# Approximate values from a learned model (not simulated directly)

Q: What does ML-r²SCAN give for Ba2AgAl in R3m, #160?
A: The interband ε2 at 5 eV is 2.99.

Q: What does ML-r²SCAN give for Ba10Pd8SO in Pc, #7?
A: The interband ε2 at 5 eV is 4.18.

Q: What does ML-r²SCAN give for Pd8Sc2Al in C2/m, #12?
A: The interband ε2 at 5 eV is 7.40.

Q: What does ML-r²SCAN give for AuGa in I4_1/amd, #141?
A: The interband ε2 at 5 eV is 4.13.

Task: estimate the ML-r²SCAN result for In2Cu2Zn5 in P-1, #2.
Answer: interband ε2 at 5 eV 2.98

Q: What does ML-r²SCAN give for CaNi2Si in R-3m, #166?
A: The interband ε2 at 5 eV is 4.79.

Task: estimate the ML-r²SCAN result for SrPdAg in Imma, #74.
Answer: interband ε2 at 5 eV 3.89

Q: What does ML-r²SCAN give for Mg6Ge6In in R-3?
A: The interband ε2 at 5 eV is 4.80.

Q: What does ML-r²SCAN give for Ce4BiS2 in Cmcm, #63?
A: The interband ε2 at 5 eV is 6.76.

Task: estimate the ML-r²SCAN result for Sr2FeZn3Si4 in P-4m2, #115.
Answer: interband ε2 at 5 eV 7.93

Q: What does ML-r²SCAN give for Hf3Ag4Zn4 in Immm, #71?
A: The interband ε2 at 5 eV is 7.64.

Task: estimate the ML-r²SCAN result for Sb2MoGe2 in P4/mbm, #127.
Answer: interband ε2 at 5 eV 12.5

Q: What does ML-r²SCAN give for CaYC4 in P2/m, #10?
A: The interband ε2 at 5 eV is 2.90.

Q: What does ML-r²SCAN give for Hf12MnGa2Co4Rh9 in Pmma?
A: The interband ε2 at 5 eV is 12.4.

Task: estimate the ML-r²SCAN result for GaZr2Zn in P4/mmm.
Answer: interband ε2 at 5 eV 8.7

Task: estimate the ML-r²SCAN result for Ba3La12FeSi24Sn3 in P1.
Answer: interband ε2 at 5 eV 8.7